Machine-learning estimates, not calculations

- ferroelectric orthorhombic HfO2, pair made of a Ti atom occupying a Hf lattice site and a Lu atom occupying a Hf lattice site: ML-predicted HSE06 pairing energy (EF at midgap, energy released on pairing) 0.12 eV